Machine-learning estimates, not calculations

estimated r²SCAN+rVV10 predicts that R3̄m PtTe(0001)/Pm3̄m NbIr₃(111) has a work of separation W_sep of 2.14 J m⁻². estimated r²SCAN+rVV10 predicts that C2/m Pt₃Si(111̄)/Fd3̄m ZrW₂(111) has a work of separation W_sep of 5.69 J m⁻². estimated r²SCAN+rVV10 predicts that P42/mnm SnO2(110) on Fd-3m Ge(110) has a work of separation W_sep of 1.83 J m⁻². estimated r²SCAN+rVV10 predicts that P2₁/c Pt₅Se₄(001)/I4̄2d CuGaSe₂(110) (remark: this method failed a lab check: work of separation) has a work of separation W_sep of 0.6 J m⁻². estimated r²SCAN+rVV10 predicts that P-421c Pd4S(001) on Fd-3m MgCu2(100) has a work of separation W_sep of 3.94 J m⁻². estimated r²SCAN+rVV10 gives Cmcm V₂B₃(010)/Im3̄m Fe(110) a work of separation W_sep of 5.06 J m⁻². estimated r²SCAN+rVV10 gives Fm3̄m Au(100)/P6̄m2 ZrTe(101̄1) a work of separation W_sep of 2.44 J m⁻². estimated r²SCAN+rVV10 predicts that F4̄3m BP(100)/P4₂/mnm MgTa₂O₆(100) has a work of separation W_sep of 1.83 J m⁻². estimated r²SCAN+rVV10 predicts that Pna2₁ CdP₂(100)/Immm RbO(011) has a work of separation W_sep of 0.41 J m⁻². estimated r²SCAN+rVV10 predicts that Sb(0001) on Bi2O3(010) (bismite structure) (remark: this method failed a lab check: a work of adhesion's change between two substrates) has a work of separation W_sep of 0.27 J m⁻². estimated r²SCAN+rVV10 gives C2/m TaTe2(20-1) on R3m InSe(0001) (remark: this method failed a lab check: work of separation) a work of separation W_sep of 0.26 J m⁻². estimated r²SCAN+rVV10 gives Pm3̄m ScF₃(110)/R3̄m SmSI(0001) a work of separation W_sep of 0.2 J m⁻². estimated r²SCAN+rVV10 predicts that I4/mmm Pt₂Si(112)/Pnma P₂O₅(100) (remark: this method failed a lab check: work of separation) has a work of separation W_sep of 0.2 J m⁻². estimated r²SCAN+rVV10 predicts that Pm3̄m MgAu(111)/R3̄m LaCuO₂(112̄0) (remark: this method failed a lab check: work of separation) has a work of separation W_sep of 1.12 J m⁻². estimated r²SCAN+rVV10 gives F-43m BeSe(100) on Fm-3m MnS(100) a work of separation W_sep of 1.02 J m⁻². estimated r²SCAN+rVV10 gives P4/mmm TaRu(111)/P3̄m1 Rb₂PtC₂(101̄0) (remark: this method failed a lab check: work of separation) a work of separation W_sep of 0.6 J m⁻².